Surrogate-model predictions

Q: What does estimated r2SCAN give for Ni_Si–V_Si pair in the 0 charge state in Si (diamond-cubic)?
A: The kinetic barrier to long-range diffusion is 1.29 eV.

Task: estimate the surrogate HSE06 result for substitutional As on the Ge site and Ti at a site normally held by Ge on neighbouring sites in germanium.
Answer: defect-pair binding energy for As_Ge(+1) + Ti_Ge(0) → As_Ge–Ti_Ge(+1) 0.22 eV

Q: What does ML-estimated HSE06 give for Hf on Ga's site next to Mo on Ga's site in β-Ga2O3?
A: The charge-neutral pair binding energy is 0.07 eV.

Q: What does surrogate HSE06 give for a nitrogen atom occupying a selenium site paired with an extra, interstitial manganese atom in sphalerite ZnSe?
A: The E_B (neutral) is 2.94 eV.

Q: What does estimated HSE06 give for Ba on Zn's site next to a vacancy of S in zinc-blende ZnS (space group F-43m)?
A: The defect-pair binding energy for Ba_Zn(0) + v_S(-2) → Ba_Zn–v_S(-2) is 1.19 eV.

Q: What does ML-HSE06 give for substitutional Fe on the Al site in the first coordination shell of a vacancy left by a missing Al atom in rhombohedral LaAlO3?
A: The complex binding energy with E_F at the valence band's top is -0.5 eV.

Task: estimate the ML-HSE06 result for S substituting for O in the first coordination shell of Li at an interstitial site in o-HfO2 (space group Pca21) (remark: shallow levels aren't counted).
Answer: +1/-1 thermodynamic level (from VBM) 5.35 eV

Task: estimate the surrogate HSE06 result for S in place of one C atom paired with a Cu atom at an interstitial site in diamond.
Answer: binding energy with the Fermi level at mid-gap 1.49 eV

Task: estimate the ML-HSE06 result for Hf replacing an Al atom next to substitutional Na on the Al sublattice in wurtzite AlN (space group P63mc).
Answer: binding energy of the pair in charge state -1 1.23 eV

Task: estimate the estimated HSE06 result for a vacancy on the N site beside a N atom occupying a B site in h-BN (space group P63/mmc).
Answer: Fermi-level-dependent binding energy at the conduction band's bottom 3.25 eV

Q: What does ML-estimated HSE06 give for Al on the Ga sublattice with a single Cr interstitial as its nearest neighbour in wurtzite GaN (space group P63mc) (remark: shallow levels aren't counted)?
A: The thermodynamic charge transition level (+1/0) from the valence band is 2.77 eV.

Q: What does ML-estimated HSE06 give for substitutional Ba on the Ce sublattice next to a Zr atom occupying a Ce site in ceria (CeO2) (space group Fm-3m)?
A: The neutral complex dissociation energy is 0.71 eV.

Q: What does ML-estimated r2SCAN give for Cu migration by the interstitial mechanism in SiC (space group P63mc) (4H, charge 0)?
A: The migration barrier is 1.28 eV.

Task: estimate the estimated r2SCAN result for interstitial Ca in charge state +2 in GaP (space group F-43m) (zinc-blende).
Answer: energy barrier for diffusion (excluding formation) 1.4 eV

Task: estimate the ML-predicted HSE06 result for N on O's site next to a vacancy of Zr in monoclinic ZrO2.
Answer: binding energy when E_F lies at mid-gap 0.99 eV

Q: What does ML-estimated HSE06 give for O in place of one Sb atom paired with a C interstitial in zinc-blende GaSb (remark: shallow levels aren't counted)?
A: The location of ε(+1/-1) above the valence band edge is 0.42 eV.